Rough figures, taken from calculations and perturbed at random.

For 1L-PtO2/1L-GeBi2Te4, the conduction-band edge of PtO2 above that of GeBi2Te4 at the approximate r2SCAN+rVV10 with HSE06 band edges level of theory is 0.05 eV.
The approximate hybrid DFT (HSE06) value of the metastable (1−/0) acceptor level below the conduction band for a complex of F replacing O and Mg replacing Hf in monoclinic HfO2 (P2_1/c) is 4.4 eV.
Approximate hybrid DFT (HSE06) | Sn_Ge or Sn_Si at the interface between Si and the Si0.75Ge0.25(001) substrate (impurity sheet density 1.66×10¹⁴ cm⁻²) (remark: the alloy is an ordered stand-in) | interfacial segregation energy relative to bulk Si0.75Ge0.25 | about 0.00 eV
For Sr replacing Hf in monoclinic HfO2 (remark: the host may rearrange around Sr_Hf(+1); the host may rearrange around Sr_Hf(0)), approximate DFT (r2SCAN) gives the (0/1+) donor level above the valence band as -0.2 eV.
This section concerns Si in the Au matrix (T = 750 K), whose lowest site segregation energy ΔE_seg in approximate DFT (r2SCAN) is -0.5 eV.
For GaAs/In0.4375Ga0.5625As0.25P0.75 (substrate: GaAs(110)), the valence-band edge of GaAs above that of In0.4375Ga0.5625As0.25P0.75 expected from approximate HSE06 + SOC is 0.3 eV.
Entry for Si replacing Al or Ga at the interface of Al0.5Ga0.5As grown on GaAs(001) (impurity sheet density 1.56×10¹⁴ cm⁻²): approximate DFT (r2SCAN) interfacial segregation energy relative to bulk Al0.5Ga0.5As = 0.00 eV.
Using approximate hybrid DFT (HSE06), we find that the Em along [0 0 1] for P migration by the interstitial mechanism in Si3N4 (P63/m, β-phase, charge -1) is 0.6 eV.
In this work, the rigid work of separation for crystalline MoTa/a-Al2O3, interfacial oxygen 2 nm⁻² (remark: a learned potential made the glass) at the approximate DFT (r2SCAN) level is about 2.01 J/m2.
For a complex of Hf replacing Al and Zr replacing Al in alpha-Al2O3 (R-3c), approximate hybrid DFT (HSE06) gives the Eb (isolated defects minus complex) for neutral pair from neutral constituents as about 1.31 eV.
Checked the approximate hybrid DFT (HSE06) interfacial segregation energy (Si bulk reference) for the Si0.75Ge0.25/Si(001) heterostructure with an interfacial Ge or Si atom replaced by Be (impurity sheet density 1.69×10¹⁴ cm⁻²) (remark: the alloy is an ordered stand-in) and got -0.27 eV.
Approximate DFT (r2SCAN) | Sc replacing Ga or In at the interface of In0.25Ga0.75N grown on GaN(0001) (impurity sheet density 2.85×10¹⁴ cm⁻²) (remark: a nearly equal site gives another shift) | ΔE vs. main interface site (Ga site, 3rd atomic layer of GaN) | 0.1 eV
The approximate r2SCAN+rVV10 with HSE06 band edges number for the valence-band edge of SnSe2 above that of BiTeBr of 1L-BiTeBr/1L-SnSe2 (remark: this method failed a lab check: barrier for holes) is about 0.20 eV.
For sample 3 of Si0.5Ge0.5 contacted by amorphous Ti0.50(Si,Ge)0.50 with the Si atom at site 2 of plane 2 (adjacent to 2 Ge and 2 Si) replaced by Al, the n-SBH change at the approximate r2SCAN (Ansatz, on VASP's structure) level of theory is 0.13 eV.
For Al migration by the vacancy mechanism in CoSi2 (Fm-3m, fluorite-type, on Co's site, paired with a vacancy of Co), the maximum saddle-point energy of jumps in which the solute moves at the approximate DFT (r2SCAN) level of theory is about 2.9 eV.
